Properties predicted by machine learning for possibly hypothetical materials (not first-principles results).

Calculations on F_S in Ce3LaCs4S8 in R-3m with ML-HSE06 hybrid DFT (remark: further charges may be stable) yield a transition level above valence band (0/-1) of 2.82 eV. With an ML model of a dielectric-dependent hybrid+SOC, we obtain for Ba0.5Pb0.5Ti0.5Ge0.5O3/SrHf0.5Ti0.5O3 on NdScO3(001) (remark: this method failed a lab check) a hole barrier from the first layer into the second of 0.76 eV. Calculations on monolayer MoSe2 on TaSe2 with ML-r²SCAN+rVV10 yield a unrelaxed work of separation of 0.32 J/m². Calculations on the Bi4Pb6Ca5Sb18 (001) surface in C2/m with ML-r²SCAN+rVV10 yield a work function of 4.31 eV. With ML-r²SCAN+U, we obtain for BaV7FeMoS7O16 in P-1 (at 300 K) an isotopically pure lattice thermal conductivity of 2.76 W/(m K). With ML-r²SCAN+rVV10 with HSE06 band edges, we obtain for the Ir(111)/YPO4(100) interface an electron barrier of 4.24 eV. Calculations on ThCeN3H in P3m1 with ML-r2SCAN meta-GGA yield a hole mass of 1.33 m_e. Calculations on the a-SiO2/a-HfO2 interface with Yb–Ce oxide interlayer (cation ratio 75:25) with ML-r2SCAN meta-GGA (remark: a learned potential made the glass; this method failed a lab check; the HfO2 is largely crystalline) yield a threshold shift of -0.298 V. Calculations on the Pa2CS3 (112) surface in Cmcm with ML-r²SCAN+rVV10 yield an ionization energy of 5.20 eV. With ML-r²SCAN with HSE06's shift, we obtain for amorphous Ti30Al27Hf24Nb19 oxide (remark: a learned potential made the glass; this method failed a lab check) an estimated Tauc gap of 4.24 eV. Calculations on AgVCa2 in P4/mmm with ML-r2SCAN meta-GGA yield a formation energy of 0.02 eV/atom. With ML-r2SCAN meta-GGA, we obtain for Va_Zr× in RhZrHf4 in P4/mmm (μ_Zr at the Zr-rich limit) a formation energy of 2.33 eV.